According to ML-r²SCAN+rVV10, Ca3BiP in Pmmn, No. 59 (temperature: 300) has a mean lattice thermal conductivity with one isotope of each element at 300 K by the Boltzmann equation in r2SCAN of 1.21 W/(m K).
At the ML-r²SCAN level, Be2Al3BS8 in P1, No. 1 (evaluated at temperature T = 300 K) shows an isotopically pure lattice thermal conductivity of 16.8 W/(m K).
At the ML-r²SCAN level, BiInSe3 in R3c, No. 161 (evaluated at temperature T = 300 K) shows an isotopically pure lattice thermal conductivity of 0.92 W/(m K).
At the ML-r²SCAN+rVV10 level, Mg3Al3Ga3Se8S4 in P-1, No. 2 shows a mean lattice thermal conductivity with one isotope of each element at 300 K by the Boltzmann equation in r2SCAN of 4.1 W/(m K).
At the ML-r²SCAN+U level, NiSO4·H2O in C2/c, No. 15 (evaluated at temperature T = 300 K) shows an isotopically pure lattice thermal conductivity of 3.6 W/(m K).
According to ML-r²SCAN+rVV10, K2PbSnTe4 in I-42m (temperature: 300) has a mean lattice thermal conductivity with one isotope of each element at 300 K by the Boltzmann equation in r2SCAN of 0.53 W/(m K).
According to ML-r²SCAN+rVV10, ZrH2Se in R3m (temperature: 300) has a mean lattice thermal conductivity with one isotope of each element at 300 K by the Boltzmann equation in r2SCAN of 29.8 W/(m K).
According to ML-r²SCAN+rVV10, BaGeS2 in P21/c (temperature: 300) has a mean lattice thermal conductivity with one isotope of each element at 300 K by the Boltzmann equation in r2SCAN of 1.23 W/(m K).
At the ML-r²SCAN+rVV10 level, PbCrO(BO3) in Pnma, No. 62 (evaluated at temperature T = 300 K) shows an isotopically pure lattice thermal conductivity of 8.0 W/(m K).
According to ML-r²SCAN+U, ZnTiO3 in R-3, No. 148 (evaluated at temperature T = 300 K) has an isotopically pure lattice thermal conductivity of 6.0 W/(m K).
According to ML-r²SCAN+rVV10, Sr3HfSbICl5 in P-1, No. 2 (evaluated at temperature T = 300 K) has an isotopically pure lattice thermal conductivity of 1.05 W/(m K).
According to ML-r²SCAN+rVV10, CdBe2S3 in P-1 (temperature: 300) has a mean lattice thermal conductivity with one isotope of each element at 300 K by the Boltzmann equation in r2SCAN of 8.6 W/(m K).
According to ML-r²SCAN, AlAgOSe in R-3, No. 148 (evaluated at temperature T = 300 K) has an isotopically pure lattice thermal conductivity of 1.49 W/(m K).
According to ML-r²SCAN+U, CrVAsO7 in P-1, No. 2 (evaluated at temperature T = 300 K) has an isotopically pure lattice thermal conductivity of 4.9 W/(m K).
At the ML-r²SCAN level, ZnS2 in Pa-3, No. 205 (evaluated at temperature T = 300 K) shows an isotopically pure lattice thermal conductivity of 2.84 W/(m K).
At the ML-r²SCAN level, Ta7O16(BO3) in Pm, No. 6 (evaluated at temperature T = 300 K) shows an isotopically pure lattice thermal conductivity of 3.4 W/(m K).